ML-DFT-r2SCAN predicts that ThFeCoSi<sub>2</sub> (space group I-4m2) has a resistivity ρ at 300 K of 15.3 μΩ cm. ML-DFT-r2SCAN predicts that europium digermanide (space group Cmmm) has a resistivity ρ at 300 K of 52 μΩ cm. ML-DFT-r2SCAN gives YHfB<sub>4</sub> (space group P4/mmm) a resistivity ρ at 300 K of 11.7 μΩ cm. ML-DFT-r2SCAN gives Mn<sub>5</sub>B<sub>3</sub> (space group I4/mcm) a resistivity ρ at 300 K of 50 μΩ cm.